# Neural-network predictions

At the ML-r2SCAN with HSE06 band edges level, the interface between ZrRu and gallium arsenide (001) (remark: this method failed a lab check) shows an n-type Schottky barrier height of 0.47 eV.
At the ML-r2SCAN level, Li$_2$Mg$_3$Al$_2$Te$_2$Se$_5$ in #164 shows a conduction-band effective mass of 0.31 m₀.
According to ML-r2SCAN+rVV10, 55.1La$_2$O$_3$–31.5TiO$_2$–11HfO$_2$–2.4Ta$_2$O$_5$ glass (mol%) (remark: a learned potential made the glass) has a density ρ of 6.18 g/cm3.
According to ML-r2SCAN+rVV10, Fr$_4$ICl$_3$ in #65 has an E$_{form}$ of -2.08 eV per atom.
According to ML-r2SCAN+U and HSE06, Gd2Mg3AlNi6O18 in C2/c has a high-frequency dielectric constant ε$_∞$ of 5.40.
According to ML-r2SCAN+rVV10 with HSE06 band edges, tetragonal scandium vanadate (101) deposited on cubic gallium phosphide (110) has a barrier height for holes going from ScVO$_4$ to GaP of -2.89 eV.
At the ML-r2SCAN+rVV10 level, monolayer phosphorene on Cr(110) shows a W$_{ad}$ (unrelaxed) of 5.05 J/m2.
At the ML-r2SCANh level, titanium cobalt tin oxide (TiCoSnO$_5$) in #1 shows a high-frequency dielectric constant ε$_∞$ of 4.68.
According to ML-DD-RSH-CAM, v$_{\mathrm{O}}$ in copper iron rhodium oxide (CuFeRh$_4$O$_8$) in #216 (remark: further charges may be stable) has an ε(+/0) − E$_v$ of 0.76 eV.
According to ML-r2SCAN, Ru2Si on GaAs(001) has an interfacial energy per unit area (γ$_{int}$) of 1.13 J/m2.
At the ML-r2SCAN level, Mg$_6$ScZnAg$_2$Pt$_5$ in #139 shows a predicted band gap of 0.00 eV.
At the ML-r2SCAN with HSE06 band edges level, Sr$_{\mathrm{Ag}}$ in AgGa$_3$As$_2$Se$_2$ in #115 (remark: further charges may be stable) shows an ε(+/0) − E$_v$ of 0.95 eV.
According to ML-r2SCAN, a ($\bar{1}$21)-oriented surface of titanium aluminum nickel germanide (Ti$_2$Al$_4$Ni$_5$Ge$_3$) in #2 has a workfunction of 4.53 eV.
According to ML-r2SCAN+rVV10, C$_{45}$Si$_{55}$ glass (mass density 2.342 g cm⁻³) (remark: a learned potential made the glass) has a modulus of elasticity of 177 GPa.
According to ML-r2SCAN, In$_3$GaTe$_6$Au$_4$S$_2$ in #2 has a high-frequency dielectric constant ε$_∞$ of 8.7.
According to ML-r2SCAN+rVV10 with HSE06 band edges, tetragonal AlInAs$_2$ (112) [zincblende (110)] deposited on hexagonal cadmium sulfide (10$\bar{1}$0) has a barrier height for holes going from AlInAs$_2$ to CdS of 1.20 eV.
According to ML-r2SCAN, a (104)-oriented surface of lanthanum manganese cobalt silicide (LaMnCoSi$_2$) in #129 has an E$_{surf}$ of 1.44 J/m2.
According to ML-DD-RSH-CAM, H$_{\mathrm{i}}$ in PdSeO$_3$ in #12 (remark: further charges may be stable) has an ε(+/0) − E$_v$ of 2.39 eV.
At the ML-r2SCAN+rVV10 level, Mn$_2$InAgBi$_4$Te$_{10}$ in #1 shows a G of 14.6 GPa.
According to ML-r2SCAN with HSE06 band edges, Li$_{\mathrm{Zn}}$ in barium zinc nitride (Ba$_2$ZnN$_2$) in #139 (in the growth regime where the defect forms most readily) (remark: further charges may be stable) has an energy of defect formation with the Fermi level at the gap centre of 1.24 eV.
According to ML-r2SCAN+rVV10, the CuAu (101)/lithiophosphate-structured lithium phosphate (110) interface (remark: this method failed a lab check) has an interfacial work of separation of 0.50 J/m2.
At the ML-RPBE level, a (0001)-oriented surface of tantalum tungsten nitride (Ta$_3$WN$_4$) in #187 shows an energy of hydrogen adsorption with the revised Perdew–Burke–Ernzerhof (RPBE) functional of -0.76 eV.
According to ML-r2SCAN, the Lu-Mn-Ni compound LuMnNi$_4$ in #216 has a G of 71 GPa.
At the ML-r2SCAN level, calcium strontium ruthenium silicide (CaSrRu$_2$Si$_4$) in #6 shows a G of 51 GPa.
According to ML-r2SCAN, a dilute Sr solute in Pt in #225 has a heat of solution with respect to the pure elemental solute of -0.43 eV.
According to ML-r2SCAN, a (100)-oriented surface of thallium indium bismuth selenide (Tl$_2$InBiSe$_4$) in #82 has an ionization potential of 5.52 eV.
According to an ML model of a dielectric-dependent hybrid + spin-orbit coupling, the interface of strontium hafnate with lanthanum scandate, coherently strained to (001)-oriented PrScO$_3$ (remark: this method failed a lab check) has a barrier height for electrons going from SrHfO$_3$ to LaScO$_3$ of 0.32 eV.
At the ML-HSE06 + spin-orbit coupling level, the interface of InAlAs (In fraction 0.5) with AlGaSb (Al fraction 0.1875), coherently strained to (001)-oriented InAs (remark: this method failed a lab check) shows a barrier height for electrons going from In$_{0.5}$Al$_{0.5}$As to Al$_{0.1875}$Ga$_{0.8125}$Sb of 0.47 eV.
According to ML-PBEsol, Nb3Ni3C in Fd-3m has an E$_{form}$ of -0.35 eV per atom.
According to ML-r2SCAN, NAgAu$_3$ in #63 has an intraband plasma frequency of 4.17 eV.
According to ML-r2SCAN, strontium cobalt germanide (Sr$_5$Co$_5$Ge) in #166 has a G of 15.9 GPa.
According to ML-r2SCAN+rVV10, a (001)-oriented surface of CsNd$_3$Te$_3$P$_4$N$_8$ in #62 has an E$_{surf}$ of 0.36 J/m2.